Approximate values from a learned model for known or invented materials:

ML-r²SCAN predicts that Ti4VFe2B4Mo21Rh4 [No. 1] has an incompressibility of 251 GPa.

ML-r²SCAN predicts that Hf4Fe3Cu2AgMo [No. 164] has an incompressibility of 140 GPa.

ML-r²SCAN gives the Ru-Pt-Ir-Au compound RuPtIrAu3 [No. 82] an incompressibility of 211 GPa.

ML-r2SCAN+rVV10 predicts that Cs3Sr3NpMo2O11 [No. 7] has an incompressibility of 87 GPa.